Estimates, from a fitted model

Hint: B₄Co₂O has an ML-estimated resistivity of 37 μΩ cm.